Estimates, from a fitted model

Table. ML-estimated atomic volume Ω [Å³/atom].
KBa2Ta3O10 is 14.77
Rb2LiErMo3O12 is 17.06
NaZnPS4 is 22.6
triclinic Ca0.6Mg2.4Ti9O20 (space group P1) is 11.35
Pd3Ru is 14.37
RbP4CoO12 is 13.68
AlH4C4Cl3N2 is 15.02
H7C6ClO2F4 is 10.80
Pd(YF4)F is 14.33
Fe3RhO is 11.83
H2Si6O13 is 11.51
NdSiAu is 21.5
Cs2K3MgCl7 is 31.1
Hf3Au5 is 18.38
CaSiFe2 is 16.73
K7Ca3Ru2Br21 is 32.2
Hf2InP3 is 20.0
KH4Br is 16.78
Sr2Pr2GeO7 is 14.80
C4SO4 is 13.72
YMgSn is 25.2
Mn2Ni is 12.71
BiSeCl is 27.4
HgH3C5Br2Cl2O is 17.38
B4Te3 is 18.73
Gd4Cu3P2O14 is 12.13
Ge2H6Hg5Cl is 17.67
SrSbO2I is 22.4
Au3Br7 is 29.8
KPrSnO4 is 15.00
C6H4STe2Br5N is 19.79
Na2VS2 is 20.1